Learned estimates of DFT results for known or invented materials (not first-principles results):

Calculations on the LaLuO<sub>3</sub>/LaScO<sub>3</sub> heterojunction grown on BaZr<sub>0.75</sub>Sn<sub>0.25</sub>O<sub>3</sub>(001) with an ML model of a dielectric-dependent hybrid + SOC (remark: this method failed a lab check) yield a valence-band edge of LaLuO<sub>3</sub> above that of LaScO<sub>3</sub> of 0.26 eV.
With an ML model of a dielectric-dependent hybrid + SOC, we obtain for La0.5Bi0.5LuO3/SrHfO3 on BaSn0.25Ti0.75O3(001) (remark: this method failed a lab check) a valence-band edge of La<sub>0.5</sub>Bi<sub>0.5</sub>LuO<sub>3</sub> above that of SrHfO<sub>3</sub> of 1.43 eV.